Estimates, from a fitted model

Columns: ML-estimated elastic constant C13 [GPa]; ML-estimated volume per atom [Å³]
TlAlS2 is 18.5 24.1
GdCl3O12 is 22.4 13.39
aluminum monoselenide is 10.6 24.3
CaNi(CO3)2 is 71 10.37
Cd0.2In0.8 is 36.5 25.2
SrMg(CO3)2 is 55 11.31
barium bromide chloride is 21.9 31.3
SiSe5B2 is 10.6 23.6
TaAlTe4 is 15.5 29.0
LiYCl4 is 19.4 23.9
FeSi2TiO7 is 93 11.10
Co5Ga3 is 121 11.96
Mg0.97Mn0.03O2H2 is 8.6 8.18
LiMn [P-6m2] is 22.5 16.08
TlAgS2 [I-4m2] is 46.7 24.9
Er0.95Y0.05 is 23.4 30.6